Predictions of a model fitted to DFT for known or invented materials

At the ML-DFT (r2SCAN) level, U2P2Se in P-3m1, no. 164 shows a rms Fermi velocity of 1.89 ×10⁵ m/s. According to ML-DFT (r2SCAN), Tc3Sb4 in C2/m, no. 12 has a rms Fermi velocity of 2.86 ×10⁵ m/s. At the ML-DFT (r2SCAN) level, CrTa2NbN4 in P2/m, no. 10 shows a rms Fermi velocity of 5.96 ×10⁵ m/s. At the ML-DFT (r2SCAN) level, Ba21Eu3TiIn7 in Cm shows a rms Fermi velocity of 1.25 ×10⁵ m/s.